ML estimates for possibly hypothetical materials (not first-principles results):

Calculations on the (110) surface of LaScFe2Ni4 [Fm-3m] with an ML model of the study of adsorption in HSE06+D4 (starting from r2SCAN's structures) yield an E_ads(O) from HSE06+D4 of -2.18 eV.
Calculations on the (20-21) facet of hexagonal BaPt5 [P6/mmm, no. 191] with ML-RPBE yield an Ead of O using RPBE of 0.52 eV.
Calculations on the (2 1 0) facet of orthorhombic La4B4MoW3 [Pnma, no. 62] with ML-BEEF-vdW, on RPBE's structures yield a ΔE_CO* (BEEF-vdW) of -2.34 eV.
Calculations on the (1 1 0) facet of cubic Be3Ni3P2Ir6Rh2 [Fm-3m, no. 225] with ML-RPBE yield a RPBE adsorption energy of CO of -1.97 eV.
Calculations on the (1 1 0) facet of tetragonal Ge3NbZn4 [P4/mmm, no. 123] with an ML model of the study of adsorption in HSE06+D4 (starting from r2SCAN's structures) yield a H2O adsorption energy (HSE06+D4) of -0.58 eV.
Calculations on the (1 1 0) facet of cubic NbIr [Fm-3m, no. 225] with ML-RPBE yield an Ead of H using RPBE of -0.58 eV.
Calculations on the (001) surface of Mg3Ir4Sn [I4/mmm] with ML-DFT-r2SCAN yield a DFT-r2SCAN CO adsorption energy of -2.67 eV.
With ML-DFT-r2SCAN, we obtain for the (1 1 1) facet of cubic Hf2TcIr [Fm-3m, no. 225] a DFT-r2SCAN adsorption energy of atomic oxygen of -2.64 eV.